In place of calculations or measurements, all entries below give a machine-learned model's estimate of what the named method would yield. Some random noise has been added.

The ML-predicted r2SCAN prediction for the bulk-to-interface transfer energy (dopant energy at the best interface site minus that in the semiconductor) of beryllium on a host lattice site at the boundary between Ge(001) and a film of Er3Si5 (AlB2 type with ordered vacancies) (remark: an idealized interface) is -1.7 eV.
The ML-predicted HSE06 result for the binding energy (positive if they attract) (between neutral defects) of interstitial Li neighboring interstitial Pd in 3C-carborundum (No. 216) is about 1.5 eV.
The short answer is that the ML-predicted HSE06 binding energy E_b (energy cost of separating the pair) for neutral pair from neutral constituents for Ca on Ge's site next to Cu on Ge's site in diamond-cubic Ge (Fd-3m) is 1.92 eV.
The ML-predicted r2SCAN value of the work of separation for the Cu(111)/Sr-ended SrMoO3(001) interface after the addition of 1.3e15 atoms/cm² of carbon (remark: not checked against measurements) is 1.1 J m-2.
The ML-predicted HSE06 value of the binding energy of the complex (energy cost of separating the pair) for neutral defects for a vacancy of Hf next to Ti on Hf's site in HfSiO4 (I41/amd) is 0.6 eV.
Modelling the Cu(111)/Ni2Si(210) boundary decorated with 6.4 nitrogen atoms per square nanometre (remark: not checked against measurements) with ML-predicted r2SCAN, one finds that the interfacial work of separation is 2.2 J m-2.
If you need the dopant segregation energy (best interface site relative to the semiconductor interior, negative if the interface is preferred) for a single tungsten interstitial placed at the Sb (arsenic type)-on-Si(111) interface (remark: an idealized interface), ML-predicted r2SCAN gives -1.0 eV.
For the binding energy (positive if they attract) (between neutral defects) of the ruthenium–copper complex (Ru_i–Cu_Si) in zinc blende Si0.5Ge0.5 (an ordered alloy), ML-predicted HSE06 yields 2.1 eV.
For reference, the ML-predicted HSE06 binding energy (neutral defects, positive = bound) for an interstitial Ru atom neighboring an interstitial Cr atom in rhombohedral lanthanum aluminium oxide (R3̄c) is 1.5 eV.
ML-predicted r2SCAN predicts the relaxed separation work for a film of Cd(0001) on Ti2N(110) with a sheet density of 1.3e15 hydrogen atoms per cm² at the interface (remark: not checked against measurements) to be 0.6 J m-2.
For reference, the ML-predicted HSE06 binding energy (positive if they attract) (between neutral defects) for the carbon interstitial complexed with gold on a lattice site (Cᵢ–Au_Si) in Si-I is 0.9 eV.
The ML-predicted r2SCAN prediction for the segregation energy per atom (most stable interface position minus a position inside the semiconductor) of the Zn_i defect at the junction of a-Tb2O3 and Si(001) (remark: an idealized interface; a learned potential made the glass) is about -2.6 eV.
This section concerns the Na_i-Sb_O complex in α-SnO, whose binding energy (positive if they attract) (between neutral defects) in ML-predicted HSE06 is 1.29 eV.
The ML-predicted HSE06 prediction for the binding energy (neutral defects, positive = bound) of a nickel interstitial defect complexed with a substitutional nickel impurity at the cadmium site (Ni_{i}–Ni_{Cd}) in cadmium telluride (CdTe) is about 1.0 eV.
The ML-predicted HSE06 number for the interstitial detachment energy (cost of moving the added interstitial far from the cluster, all species neutral) of the complex formed when the oxygen interstitial joins the vacancy-centred Be4V cluster in silicon is 2.3 eV.
Question: For Au on Ga's site next to Cd on Ga's site in β-Ga2O3 (C2/m), what is the binding energy (positive if they attract) (between neutral defects) in ML-predicted HSE06? Answer: 0.8 eV.
Q: What is the ML-predicted r2SCAN+rVV10 relaxed work of separation (cost per unit area of detaching the film, with the impurity on the more favourable face) for the Ir(111)/CeO2(111) boundary decorated with 9.0e14 atoms/cm² of boron (remark: this method failed a lab check: a work of adhesion's change between two substrates)? A: 3.3 J m-2.
Here the segregation energy (energy change on moving the dopant from inside the semiconductor to its most stable interface site) for the Yb3Si5/SiGe(001) interface with sodium at an interstitial site (remark: an idealized interface) is given by ML-predicted r2SCAN as 0.0 eV.
